Q: What does ML-r2SCAN+rVV10 give for Si3As2Se3 (#1)?
A: The effective hole mass is 0.81 m_e.

Q: What does ML-r²SCAN give for crystalline Zr3Mg on amorphous ZrO2 (remark: a learned potential made the glass)?
A: The work of separation with slabs frozen at the interface geometry is 3.91 J/m^2.